Estimates, from a fitted model

# ML-estimated hardness [GPa]; ML-estimated bulk modulus B [GPa]; ML-estimated volume per atom [Å³]
TaNbTeMoW 4.93 120 18.49
Te1.04Cr1.96 2.93 72 17.58
CrNiPt 2.90 210 12.92
Ti₀.₈₃Zr₀.₁₇C 28.5 230 10.97
MoP1.98As0.02 11.0 220 14.52
TlRhS₂ 1.92 64 19.84
K6Sm2Ge3P8S26 1.62 21 25.2
Ce₀.₆₃Fe₀.₃₇O₁.₉₁₅ 8.2 170 12.31
BaCl6 0.57 13 29.2
Mo₂₁Rb₅Se₂₃ 2.19 32 23.8
FeO3N 2.73 62 11.39
Ag₁.₆Na₀.₄Se 0.481 45 21.7
B₀.₇Rh₀.₃ 16.5 260 8.93
WB₃.₇Ge₀.₅ 26.0 250 8.98
HfBi₁₂ 0.55 38 32.6
Y₆CdSi₁₂ 6.5 90 19.09
MnNb₅ 4.07 180 17.02
Sr₃Y₂I₆Cl₆ 0.88 21 34.9
N2O13 0.84 10 14.19
BO 12.3 43 11.31
Ge2B 9.1 100 15.08
IBr₃ 0.67 9 35.4
Fe₀.₈₃Ni₀.₁₇Sb 6.2 100 17.95
Cu₁.₀₁₂O₀.₀₈₈Pt₀.₈₃Pd₀.₁₄Bi₀.₉₇S₂.₉₆ 1.58 59 20.2